Predictions of a model fitted to DFT for known or invented materials (not simulated directly)

According to ML-r2SCAN and r2SCAN+rVV10, GaAl3Sb4 in I41 has an ε∞ of 11.3. According to ML-r2SCAN meta-GGA, Nd3SbSe3 in R3c has a r2SCAN electronic dielectric constant of 12.4. At the ML-r2SCAN meta-GGA level, GeNd4S3 in Cmmm shows an E_f of -2.03 eV/atom. At the ML-r2SCAN meta-GGA level, C7H6CuIN4 in C2 shows a shear modulus μ of 5.8 GPa. At the ML-r2SCAN+U level, DyCu4In3O8 in R-3m shows an E_f of -1.70 eV/atom. At the ML-HSE06 + SOC level, HgS0.25Se0.75/ZnS0.1875Te0.8125 on InP(110) (remark: this method failed a lab check) shows a barrier height for holes going from the first layer to the second layer of -0.03 eV. At the ML-GGA-PBEsol level, NiGa7Al24N32 in Cm (remark: without LO-TO splitting) shows a highest-frequency Γ mode without LO–TO splitting of 831 1/cm. According to ML-r2SCAN meta-GGA, K3LaSb2O6 in P-3m1 has a hole effective mass of 1.71 mₑ. At the ML-HSE06 hybrid DFT level, Ga2SbO4 in P4/nnc shows an estimated band gap of 3.45 eV. According to ML-HSE06 hybrid DFT, F_O in SrO2 in C2/c (remark: further charges may be stable) has a (0/+1) level relative to the valence band maximum of 1.15 eV. At the ML-RPBE level, Cu2Ga(0001) surface in P63/mmc shows a RPBE adsorption energy of N of 1.30 eV. At the ML-r2SCAN+rVV10 level, Ca11Ta6S26 in P1 shows a hole effective mass of 3.7 mₑ.